Surrogate-model predictions

We ran surrogate r2SCAN on Fe atom at an interstitial site [+1] in zinc-blende ZnTe and found that its activation energy for migration is 0.41 eV.
When interstitial Cu diffusion in ZnSe (F-43m) (zinc-blende, charge +2) is calculated with ML-estimated HSE06, the migration barrier is 0.44 eV.
We ran ML-estimated HSE06 on a vacancy of O next to interstitial K in quartz (SiO2) (P3221) and found that its neutral binding energy is 1.57 eV.
We ran ML-predicted HSE06 on Be on Al's site next to Na on Al's site in wurtzite AlN (P63mc) and found that its binding energy for all-neutral constituents is 0.83 eV.
When interstitial O next to interstitial Zn in wurtzite ZnO is calculated with ML-HSE06, the association energy for O_i(0) + Zn_i(+2) → O_i–Zn_i(+2) is 0.38 eV.
We ran ML-HSE06 on a Zn_Ge substitution beside C substituting for Ge in diamond-cubic Ge (Fd-3m) and found that its E_B (neutral) is 0.4 eV.
When the Nb_Hf-Nb_Hf complex in monoclinic HfO2 (P21/c) is calculated with ML-estimated HSE06 (remark: shallow levels aren't counted), the energy of the +2/+1 transition above the valence band top is 3.51 eV.
We ran ML-predicted HSE06 on the nearest-neighbour pair of I at a site normally held by O and one Li atom in an interstitial position in α-Al2O3 (R-3c) (remark: shallow levels aren't counted) and found that its +2/0 level relative to the VBM is 6.7 eV.
When the interstitial Bi atom carrying total charge +1 in InGaAs2 (P-4m2) (ordered zinc-blende) is calculated with ML-r2SCAN, the migration energy is 0.8 eV.
When the S_P-Ta_In complex in zinc-blende InP is calculated with ML-HSE06 (remark: shallow levels aren't counted), the CBM-referenced depth of ε(+2/+1) is 0.8 eV.
We ran ML-predicted HSE06 on the Mn-on-Al substitution and the Ni_Al substitutional defect on neighbouring sites in rhombohedral perovskite LaAlO3 and found that its binding energy (attraction positive) for Mn_Al(+2) + Ni_Al(+1) → Mn_Al–Ni_Al(+3) is -0.07 eV.
We ran estimated r2SCAN on N on interstitial sites with charge -3 in GeO2 (α-quartz) and found that its rate-limiting migration barrier is 1.57 eV.